cubic Ge$_4$Bi$_3$PO$_{16}$ in Pa$\bar{3}$; ML-DFT-r2SCAN; ε$_{elec}$ from r2SCAN 4.9
trigonal LaTeN$_3$ in P31c; ML-DFT-r2SCAN; ε$_{elec}$ from r2SCAN 7.5
rhombohedral copper fluorosilicate in R$\bar{3}$; ML-DFT-HSE06; electronic dielectric constant 2.1
trigonal lanthana in P31c; ML-DFT-r2SCAN; ε$_{elec}$ from r2SCAN 4.4
monoclinic AgMgIrF$_6$ in C2/c; ML-DFT-HSE06; electronic dielectric constant 2.4
triclinic Ca$_4$TiSn$_3$Si$_4$O$_{20}$ in P$\bar{1}$; ML-PBE0; electronic dielectric constant 3.2
monoclinic K$_6$Si$_3$Te$_8$S$_4$ in C2/c; ML-DFT-HSE06; electronic dielectric constant 4.9
UIn₂F₆ in P-3m1; ML-r²SCAN and HSE06; electronic dielectric constant 3.6